Output of a DFT surrogate.

Calculations on DyEr3S4Cl4 (space group R3m) with ML-r²SCAN+rVV10 yield a sound velocity vT (shear mode) of 1.77 km s⁻¹.